Crystal  Symmetry  Theory  Shear modulus [GPa]
LuZnSn  P-62m  ML-GGA-PBEsol  38.4
Cr₃Si₈  C2/m  ML-r²SCAN  144